Surrogate-model predictions for known or invented materials

We ran ML-r2SCAN on Sn₄Pd₃IrSr₂ (Pnma, orthorhombic) and found that its plasma frequency is 3.93 eV.

We ran ML-r2SCAN on Au₅Pd₅Ag₄Ga₁₀ (C2/m, monoclinic) and found that its plasma frequency is 5.12 eV.

We ran ML-r2SCAN on Ca₂Cu₅S₇ (Cc, monoclinic) and found that its plasma frequency is 1.77 eV.

When Co₄MgPr (F-43m, cubic) is calculated with ML-r2SCAN, the plasma frequency is 3.75 eV.

When Gd3V2Ge4 (C2/m) is calculated with ML-r2SCAN, the plasma frequency is 1.75 eV.

When Ce₈Ge₄Se₃S₃O₄ (I4/mmm, tetragonal) is calculated with ML-r2SCAN, the plasma frequency is 1.49 eV.

When Ta₂Pt₂Mg (I4/mmm, tetragonal) is calculated with ML-r2SCAN, the plasma frequency is 5.12 eV.

We ran ML-r2SCAN on Al₂Cu₄YCa (P-6m2, hexagonal) and found that its plasma frequency is 5.13 eV.

We ran ML-r2SCAN on Mn5Ni8Sn3 (C2/m) and found that its plasma frequency is 4.12 eV.

We ran ML-r2SCAN on CuSb4In (P4/mmm) and found that its plasma frequency is 7.08 eV.

When CaLa (P4/nmm) is calculated with ML-r2SCAN, the plasma frequency is 2.41 eV.

When Pt₄PdNb (C2/m, monoclinic) is calculated with ML-r2SCAN, the plasma frequency is 4.41 eV.

We ran ML-r2SCAN on Mn2CoPd30 (Fmm2) and found that its plasma frequency is 4.90 eV.

When AlV₁₂Sb₃ (Pmmm, orthorhombic) is calculated with ML-r2SCAN, the plasma frequency is 2.02 eV.

We ran ML-r²SCAN+rVV10 on LuHPbF3 (Pm) and found that its plasma frequency is 2.57 eV.

When InAs3 (R-3m) is calculated with ML-r2SCAN, the plasma frequency is 2.15 eV.

When Sn₄Au₂La₃ (C2/m, monoclinic) is calculated with ML-r2SCAN, the plasma frequency is 2.54 eV.

We ran ML-r²SCAN+rVV10 on Ga₇Zn₅ (P4/mmm, tetragonal) and found that its plasma frequency is 9.58 eV.

We ran ML-r2SCAN on Rh₅Mn₁₂Sc₆N₅ (Cmmm, orthorhombic) and found that its plasma frequency is 1.75 eV.

When Zr8Ru2Mn (C2/m) is calculated with ML-r2SCAN, the plasma frequency is 2.26 eV.

When In₅ScO₄ (P-3, trigonal) is calculated with ML-r2SCAN, the plasma frequency is 3.91 eV.

When InRu2Ge (R3m) is calculated with ML-r2SCAN, the plasma frequency is 5.19 eV.

We ran ML-r2SCAN on Pd₃V₁₄Al₂₈Zr₃ (P-4m2, tetragonal) and found that its plasma frequency is 1.61 eV.

When SnGa₂Hf₅ (I4/mcm, tetragonal) is calculated with ML-r2SCAN, the plasma frequency is 2.60 eV.